The accepted ML-estimated Debye temperature of La2Rh3Cu9P7 is 282 K.